Output of a DFT surrogate (not calculations):

1. amorphous Si0.71Al0.29O1.15N0.47: an ML model of a learned potential density 2.64 g/cm3
2. Zr2PTe2 [R-3m], (0001) surface plane: ML-r2SCAN+rVV10 work function φ 5.08 eV
3. amorphous Si80Ti12Mg8 oxide: ML-r2SCAN+rVV10 (remark: a learned potential made the glass) density 2.40 g/cm3
4. Pt3Ga2Al10Zr3Y2 [P-62m], (10-11) surface plane: ML-r2SCAN work function φ 3.98 eV
5. CoCrAlScF10 [C2/m]: ML-r2SCAN+U (remark: without LO-TO splitting) highest-frequency Γ mode without LO–TO splitting 674 cm-1
6. BaCa2VSe8 [P-1], at 300 K: ML-r2SCAN+rVV10 phonon thermal conductivity of the isotopically pure crystal 0.83 W/(m·K)
7. Ti4Cu3Li2Na3O12 [C2/m]: ML-r2SCAN+U high-frequency dielectric constant ε∞ 4.94
8. V2CuO6 [Cm]: ML-r2SCAN+U+rVV10 bulk modulus B0 64 GPa
9. Cu3V18MnS6 [P3m1]: ML-r2SCAN shear modulus G 81 GPa
10. Li7AsN4 [P-43m], Li_As + As_Li antisite pair, charge: 0: ML-r2SCAN+rVV10 antisite pair formation energy (nearby sites) 3.72 eV
11. PtMgY2 [Pm-3m]: ML-r2SCAN bulk modulus B0 71 GPa
12. InSb2S4Cl [C2/m], Mg on In's site, in the growth that favours it most: ML-r2SCAN+rVV10 with HSE06 band edges (remark: further charges may be stable) formation energy (EF = Eg/2) 0.35 eV
13. BeHgSi2As3P [Pc]: ML-r2SCANh static relative permittivity 12.6
14. NbO(VO4) [P-1]: ML-DD-RSH-CAM with spin-orbit coupling predicted band gap Eg 4.35 eV
15. YPO4 [I41/amd], Zr_Y, under the most favorable growth conditions for the defect: ML-r2SCAN with HSE06 band edges (remark: further charges may be stable) formation energy (EF = Eg/2) 0.30 eV
16. Ag3Cu3P2S8 [P1], Sr on Ag's site: an ML model of the study of a defect (r2SCAN, against HSE06's band edges) (remark: further charges may be stable) formation energy of the defect with the Fermi level at mid-gap, under growth conditions that favour it 1.83 eV
17. Ni(111)/Nb2C(01−11) interface: ML-r2SCAN+rVV10 (remark: this method failed a lab check) interfacial cleavage energy 4.18 J/m2
18. ZrCr2–H-terminated diamond(111) interface: ML-r2SCAN areal energy density of the interface 1.18 J/m2
19. AlBe2Ni3 [P-3m1]: ML-r2SCAN predicted band gap Eg 0.00 eV
20. In7S10 [R32], (0001) surface: ML-r2SCAN+rVV10 surface energy 0.44 J/m2
21. AuNiSi [P4/nmm]: ML-r2SCAN predicted band gap Eg 0.00 eV
22. ordered Ti0.75Zr0.25N [I4/mmm]: ML-r2SCAN, from the Fermi surface mean intraband plasma frequency 7.35 eV
23. amorphous Mo60Hf40 oxynitride with 50% N: ML-r2SCAN+rVV10 (remark: a learned potential made the glass) density 7.44 g/cm3
24. Rh2IrGa2MnSc2 [Amm2]: ML-r2SCAN Drude plasma energy ħΩ_p 2.75 eV